Q: What does ML-r²SCAN with HSE06 band edges give for Fe on Se's site in Y2Se3 (P21/m) (in the growth that favours it most) (remark: further charges may be stable)?
A: The defect formation energy at the valence band maximum (q = 0) is 2.09 eV.